# Surrogate-model predictions

monolayer Sb2Te3 on NiAl(110) / ML-r2SCAN+rVV10 with HSE06 band edges (remark: this method failed a lab check) / electron injection barrier: -0.26 eV
NiSi<sub>2</sub>(110)/single-layer InSe contact / ML-r2SCAN+rVV10 with HSE06 band edges (remark: this method failed a lab check) / electron injection barrier: 0.52 eV
Tl(10-10)/single-layer GaTe contact / ML-r2SCAN+rVV10 with HSE06 band edges (remark: this method failed a lab check) / electron injection barrier: 0.39 eV
Ag(110)/single-layer ZrSe<sub>3</sub> contact / ML-r2SCAN+rVV10 with HSE06 band edges (remark: this method failed a lab check) / electron injection barrier: 0.32 eV
NbC(100)/single-layer PtS<sub>2</sub> contact / ML-r2SCAN+rVV10 with HSE06 band edges (remark: this method failed a lab check) / electron injection barrier: 0.70 eV
CuZn(110)/single-layer WSe<sub>2</sub> contact / ML-r2SCAN+rVV10 with HSE06 band edges (remark: this method failed a lab check) / electron injection barrier: 0.66 eV
Fe(100)/single-layer MoSi<sub>2</sub>N<sub>4</sub> contact / ML-r2SCAN+rVV10 with HSE06 band edges (remark: this method failed a lab check) / electron injection barrier: -0.09 eV
monolayer HfSe2 on TiTe2 / ML-r2SCAN+rVV10 with HSE06 band edges (remark: this method failed a lab check) / electron injection barrier: 0.31 eV
monolayer PdS2 on TaN(110) / ML-r2SCAN+rVV10 with HSE06 band edges (remark: this method failed a lab check) / electron injection barrier: 1.17 eV
Td-WTe<sub>2</sub>/single-layer HfSe<sub>2</sub> contact / ML-r2SCAN+rVV10 with HSE06 band edges (remark: this method failed a lab check) / electron injection barrier: 0.22 eV
Bi(0001)/single-layer α-In<sub>2</sub>Se<sub>3</sub> (octahedral In down) contact / ML-r2SCAN+rVV10 with HSE06 band edges (remark: this method failed a lab check) / electron injection barrier: -0.43 eV
HfSiS/single-layer Bi<sub>2</sub>Te<sub>3</sub> contact / ML-r2SCAN+rVV10 with HSE06 band edges (remark: this method failed a lab check) / electron injection barrier: -0.31 eV
TiN(110)/single-layer Bi<sub>2</sub>Te<sub>3</sub> contact / ML-r2SCAN+rVV10 with HSE06 band edges (remark: this method failed a lab check) / electron injection barrier: -0.88 eV
NbC(100)/single-layer h-BN contact / ML-r2SCAN+rVV10 with HSE06 band edges (remark: this method failed a lab check) / electron injection barrier: 2.13 eV
monolayer h-BN on In(101) / ML-r2SCAN+rVV10 with HSE06 band edges (remark: this method failed a lab check) / electron injection barrier: 2.52 eV
monolayer SnSe on Zn(10-10) / ML-r2SCAN+rVV10 with HSE06 band edges (remark: this method failed a lab check) / electron injection barrier: 0.74 eV
monolayer h-BN on Mg(10-10) / ML-r2SCAN+rVV10 with HSE06 band edges (remark: this method failed a lab check) / electron injection barrier: 2.19 eV
NiTe<sub>2</sub>/single-layer HfS<sub>2</sub> contact / ML-r2SCAN+rVV10 with HSE06 band edges (remark: this method failed a lab check) / electron injection barrier: 0.28 eV
monolayer BiOBr on Cu(110) / ML-r2SCAN+rVV10 with HSE06 band edges (remark: this method failed a lab check) / electron injection barrier: -0.58 eV
Sn(100)/single-layer PtS<sub>2</sub> contact / ML-r2SCAN+rVV10 with HSE06 band edges (remark: this method failed a lab check) / electron injection barrier: 0.75 eV
Mg(10-10)/single-layer Bi<sub>2</sub>Se<sub>3</sub> contact / ML-r2SCAN+rVV10 with HSE06 band edges (remark: this method failed a lab check) / electron injection barrier: -0.87 eV
Pd(111)/single-layer GaS contact / ML-r2SCAN+rVV10 with HSE06 band edges (remark: this method failed a lab check) / electron injection barrier: 1.16 eV
Al(100)/single-layer MoSSe (Se side down) contact / ML-r2SCAN+rVV10 with HSE06 band edges (remark: this method failed a lab check) / electron injection barrier: 0.85 eV
TiN(100)/single-layer BiOCl contact / ML-r2SCAN+rVV10 with HSE06 band edges (remark: this method failed a lab check) / electron injection barrier: -0.63 eV